Surrogate-model predictions

4H-silicon carbide (space group No. 186), Si-site Bi adjacent to C-site Mg | ML-estimated HSE06 (remark: shallow levels aren't counted) | transition level ε(2+/3+) measured down from the CBM: 3.05 eV
anatase titanium dioxide (space group No. 141), Ti-site Ga adjacent to an interstitial Fe atom | surrogate HSE06 (remark: shallow levels aren't counted) | transition level ε(1+/2+) measured down from the CBM: 1.84 eV
InGaZnO4 (IGZO) (space group No. 10), In-site Fe adjacent to a Ga-on-In antisite defect, ordered arrangement of the alloy atoms | estimated HSE06 (remark: shallow levels aren't counted) | transition level ε(1+/2+) measured down from the CBM: 2.97 eV
HfSiO4 (space group I41/amd), Ga on Hf's site next to Sn on Si's site | estimated HSE06 (remark: shallow levels aren't counted) | transition level ε(0/1+) measured down from the CBM: 6.84 eV